Surrogate-model predictions

Crystal & Theory & Remark & Work of separation [J/m²] \\
\hline
film of cubic Cu$_{3}$Au(100) on tetragonal Cu$_{2}$WS$_{4}$(001) & ML-predicted r²SCAN+rVV10 & this method failed a lab check: work of separation & 1.17 \\
P-3m1 ZrSe2(0001) on R-3m RbNdSe2(10-11) & ML-predicted r²SCAN+rVV10 & - & 0.25 \\
film of cubic ZrB$_{12}$(100) on tetragonal Mn$_{2}$Au(001) & ML-predicted r²SCAN+rVV10 & - & 4.11 \\
film of cubic Al(111) on cubic LaPb$_{3}$(111) & ML-predicted r²SCAN+rVV10 & - & 1.27 \\
film of hexagonal Cd(10$\bar{1}$0) on hexagonal WN(0001) & ML-predicted r²SCAN+rVV10 & - & 3.1 \\
Pm-3m FeRh(110) on P42/mnm CrO2(110) & ML-predicted r²SCAN+rVV10 & - & 2.44 \\
film of hexagonal LaCu$_{2}$(10$\bar{1}$1) on hexagonal BaAg$_{5}$(11$\bar{2}$1) & ML-predicted r²SCAN+rVV10 & - & 1.76 \\
film of cubic Nb$_{3}$Ge(100) on tetragonal HfO$_{2}$(100) & ML-predicted r²SCAN+rVV10 & this method failed a lab check: work of separation & 2.61 \\